# Surrogate-model predictions

formula & theory & unrelaxed W$_{sep}$ [J/m^2] \\
\hline
ZrSiSe contact to monolayer MoSSe (Se side down) & ML-r²SCAN+rVV10 & 0.30 \\
Mo(110) contact to monolayer ZrS$_3$ & ML-r²SCAN+rVV10 & 4.97 \\
monolayer α-In2Se3 (octahedral In down) on TiS2 & ML-r²SCAN+rVV10 & 0.25 \\
PtTe contact to monolayer h-BN & ML-r²SCAN+rVV10 & 0.26 \\
monolayer PtSe2 on NbS2 & ML-r²SCAN+rVV10 & 0.32 \\
monolayer PbI2 on RuAl(110) & ML-r²SCAN+rVV10 & 1.23 \\
V(110) contact to monolayer HfSe$_2$ & ML-r²SCAN+rVV10 & 2.11 \\
CoSi$_2$(111) contact to monolayer PtSe$_2$ & ML-r²SCAN+rVV10 & 0.71 \\